{"formula": "P-3m1 Sc2C(0001) on P213 FeSi(110)", "xc": "ML-r²SCAN+rVV10 with HSE06 band edges", "remark": "this method failed a lab check", "electron injection barrier [eV]": 0.8}
{"formula": "VTc (110) on Ca3PN (110)", "xc": "ML-r²SCAN+rVV10 with HSE06 band edges", "remark": "this method failed a lab check", "electron injection barrier [eV]": 1.3}
{"formula": "P21/m MoTe2(001) on Pnma GeS(100)", "xc": "ML-r²SCAN+rVV10 with HSE06 band edges", "remark": "this method failed a lab check", "electron injection barrier [eV]": 1.3}
{"formula": "Im-3m Ta(110) on I4/mmm XeF2(101)", "xc": "ML-r²SCAN+rVV10 with HSE06 band edges", "remark": "this method failed a lab check", "electron injection barrier [eV]": 1.2}
{"formula": "Au (110) on CdP2 (100)", "xc": "ML-r²SCAN+rVV10 with HSE06 band edges", "remark": "this method failed a lab check", "electron injection barrier [eV]": 1.2}
{"formula": "MgPd (110) on Mg3P2 (110), fit 2", "xc": "ML-r²SCAN+rVV10 with HSE06 band edges", "remark": "this method failed a lab check", "electron injection barrier [eV]": 0.4}
{"formula": "PdCu3 (100) on cubic PbTiO3 (100)", "xc": "ML-r²SCAN+rVV10 with HSE06 band edges", "remark": "this method failed a lab check", "electron injection barrier [eV]": 0.3}
{"formula": "NdTe (100) on cubic GaN (110)", "xc": "ML-r²SCAN+rVV10 with HSE06 band edges", "remark": "this method failed a lab check; 4f levels left out", "electron injection barrier [eV]": 0.7}
{"formula": "LuPd (110) on SrMg2N2 (10-11)", "xc": "ML-r²SCAN+rVV10 with HSE06 band edges", "remark": "this method failed a lab check", "electron injection barrier [eV]": 1.0}
{"formula": "ZrB12 (111) on Pd3P2S8 (0001)", "xc": "ML-r²SCAN+rVV10 with HSE06 band edges", "remark": "this method failed a lab check", "electron injection barrier [eV]": 0.9}
{"formula": "P63/mmc Ti(0001) on I4/mmm Ca4As2O(001)", "xc": "ML-r²SCAN+rVV10 with HSE06 band edges", "remark": "this method failed a lab check", "electron injection barrier [eV]": 0.0}
{"formula": "Be (10-10) on ZnAl2O4 (111), fit 2", "xc": "ML-r²SCAN+rVV10 with HSE06 band edges", "remark": "this method failed a lab check", "electron injection barrier [eV]": 1.9}